Estimated by a model fitted to DFT

According to estimated hybrid DFT (HSE06), the Cu–Ga complex (Cu_{i}–Ga_{Zr}) in ordered Hf0.5Zr0.5O2 (Pc, No. 7) (ordered mixed crystal) has a binding energy (positive if they attract) (Fermi level at the host's own trapped hole's level) of 0.47 eV.
According to ML-hybrid DFT (HSE06), F on O's site next to Na on La's site in hexagonal La2O3 (P-3m1) (remark: shallow levels aren't counted) has a transition level above valence band (-1/-3) of 5.21 eV.
According to ML-hybrid DFT (HSE06), Sn on C's site next to interstitial Na in 4H-SiC (P63mc) (remark: shallow levels aren't counted) has a transition level above valence band (+2/+1) of 0.28 eV.
According to ML-estimated hybrid DFT (HSE06), Al on Sc's site next to Mo on Sc's site in cubic Sc2O3 (Ia-3) (remark: shallow levels aren't counted) has a transition level above valence band (0/-1) of 5 eV.
At the ML-predicted hybrid DFT (HSE06) level, B on Zn's site next to Sb on Zn's site in wurtzite ZnO (P63mc) (remark: shallow levels aren't counted) shows a transition level above valence band (+3/+2) of 1.18 eV.
According to ML-DFT (r2SCAN), diffusion of Ag-site Cr via Ag vacancies in fcc Ag has a migration barrier of 0.58 eV.
According to surrogate hybrid DFT (HSE06), the Si–vacancy complex (Si_{i}–v_{O}) in α-quartz SiO2 (P3_221, No. 154) has a binding energy (positive if they attract) (v_O(0) + Si_i(+2) → v_O–Si_i(+2)) of 1.44 eV.
At the surrogate DFT (r2SCAN) level, H migration by the vacancy mechanism in Ru (P63/mmc) (hcp, on Ru's site, paired with a vacancy of Ru) shows a migration barrier of 1.14 eV.
At the ML-estimated hybrid DFT (HSE06) level, interstitial Te (Te_{i}) diffusion in monoclinic HfO2 (charge state 0) shows a migration barrier of 1.9 eV.
At the estimated hybrid DFT (HSE06) level, P on Ge's site next to interstitial vanadium (V, which isn't a vacancy) in diamond-cubic Ge (Fd-3m) shows a binding energy (positive if they attract) (P_Ge(+1) + vanadium_i(0) + e⁻ → P_Ge–vanadium_i(0)) of 0.45 eV.
At the ML-predicted DFT (r2SCAN) level, interstitial W (W_{i}) diffusion in bixbyite In2O3 (charge state +6) shows a migration barrier of 1.76 eV.
At the ML-hybrid DFT (HSE06) level, Ga on Zr's site next to Sb on Zr's site in monoclinic ZrO2 (P21/c) shows a binding energy (positive if they attract) (between neutral defects) of 3.49 eV.
At the ML-estimated hybrid DFT (HSE06) level, Nb on Ge's site next to Ti on Ge's site in rutile GeO2 (P42/mnm) shows a binding energy (positive if they attract) (Nb_Ge(+1) + Ti_Ge(0) → Nb_Ge–Ti_Ge(+1)) of 0.13 eV.
At the ML-DFT (r2SCAN) level, S migration by the vacancy mechanism in ZrSiO4 (I41/amd) (zircon-type, on O's site, paired with a vacancy of O, charge 0) shows a migration barrier of 3.99 eV.
At the estimated hybrid DFT (HSE06) level, Li on Ga's site next to Mo on Ga's site in wurtzite GaN (P63mc) shows a binding energy (positive if they attract) (Li_Ga(-2) + Mo_Ga(+1) → Li_Ga–Mo_Ga(-1)) of 1.21 eV.
According to estimated DFT (r2SCAN), Ag migration by the vacancy mechanism in TiC (Fm-3m) (rock-salt, on C's site, paired with a vacancy of C) has a migration barrier of 4.7 eV.
According to ML-hybrid DFT (HSE06), the Sr–N complex (SrHf–NO) in zircon-type HfSiO4 has a binding energy (positive if they attract) (N_O(+2) + Sr_Hf(0) → N_O–Sr_Hf(+2)) of 3.27 eV.
According to estimated hybrid DFT (HSE06), the N–C complex (NO–CO) in cassiterite (SnO2) (remark: shallow levels aren't counted) has a transition level above valence band (+5/+3) of 1.2 eV.
At the ML-estimated hybrid DFT (HSE06) level, W migration by the interstitial mechanism in MoS2 (P63/mmc) (bulk 2H, charge 0) shows a migration barrier of 1.46 eV.
According to ML-hybrid DFT (HSE06), the Li–Ca complex (Li_{i}–Ca_{La}) in rhombohedral perovskite LaAlO3 has a binding energy (positive if they attract) (Ca_La(0) + Li_i(+1) → Ca_La–Li_i(+1)) of 0.27 eV.
At the ML-predicted DFT (r2SCAN) level, interstitial Si (Si_{i}) diffusion in bulk 2H-WS2 (charge state +2) shows a migration barrier of 1.29 eV.
According to ML-hybrid DFT (HSE06), Fe on Al's site next to a vacancy of O in α-Al2O3 (R-3c) (remark: shallow levels aren't counted) has a transition level above valence band (0/-1) of 4.77 eV.
According to surrogate hybrid DFT (HSE06), interstitial F next to interstitial Ga in beta-Ga2O3 (C2/m) (remark: shallow levels aren't counted) has a transition level above valence band (+2/0) of 4 eV.
According to surrogate DFT (r2SCAN), Hf migration by the vacancy mechanism in YOF (R-3m) (rhombohedral, on Y's site, paired with a vacancy of Y, charge -2) has a migration barrier of 3.32 eV.